Task: estimate the ML-DFT-r2SCAN result for NbVFe₄Se₈ (C2/m, No. 12).
Answer: interband part of Im ε(ω) at a photon energy of 5 eV 7.00

Task: estimate the ML-DFT-r2SCAN result for the (100) face of ZrGaSi (Pnma, No. 62).
Answer: isotropic surface stress f (tensile positive) 1.07 N/m

Q: What does ML-DFT-r2SCAN give for Ca7LaY4Pt4O24 (P21/c)?
A: The longitudinal speed of sound is 6.13 km s⁻¹.

Task: estimate the ML-DFT-r2SCAN result for Mg₃ZnGe₅O₁₄ (P321, No. 150).
Answer: ionic permittivity 5.7

Task: estimate the ML-r2SCAN+rVV10 result for Mg₃TeSe₂ (Cc, No. 9).
Answer: highest long-wavelength LO phonon frequency ω_LO 329 cm⁻¹

Task: estimate the ML-DFT-r2SCAN result for a neutral O vacancy in Ba2CaWO6 (P21/c).
Answer: change in net spin moment caused by a single vacancy 0.018 μ_B

Task: estimate the ML-r2SCAN+rVV10 result for Y₃GaS₂ (Immm, No. 71).
Answer: density of states at the Fermi level 0.209 per eV per atom

Task: estimate the ML-DFT-r2SCAN result for Cs₄C₂PS (P6̄m2, No. 187).
Answer: A_U 1.25

Task: estimate the ML-DFT-r2SCAN result for NaCa(SO₄)F (C2/c, No. 15).
Answer: average phonon frequency 420 cm⁻¹

Q: What does ML-r2SCAN with HSE06's shift give for non-crystalline Zr₁₆.₇Hf₁₃.₉Ti₄.₂O₅₆.₈N₈.₅ (remark: a learned potential made the glass; this method failed a lab check)?
A: The n (λ = 633 nm) is 2.287.

Task: estimate the ML-r2SCAN+U shifted to the HSE06 gap result for NaFe₂H₂O₃F (C2/c, No. 15).
Answer: Abbe no. 35.3

Task: estimate the ML-r2SCAN+rVV10 result for the V_{Se}[0] defect in CsCu₅Se₃ (Pmma, No. 51).
Answer: change in net spin moment caused by a single vacancy 0.000 μ_B

Q: What does ML-r2SCAN+rVV10 and r2SCAN give for Ba₂₄Si₈SO₇ (Pnma, No. 62)?
A: The hole polaron binding energy is 26.2 meV.

Task: estimate the ML-DFT-r2SCAN result for Ba2PdAuSb2 (P-6m2).
Answer: Fermi-level DOS including spin-orbit effects 0.240 per eV per atom

Q: What does ML-DFT-r2SCAN give for Mg2PtGe2 (C2/m)?
A: The L* value is 75.4.

Task: estimate the ML-DFT-r2SCAN result for Y₂Ru₄AlSi₃ (P4̄m2, No. 115).
Answer: Fermi-level DOS including spin-orbit effects 0.556 per eV per atom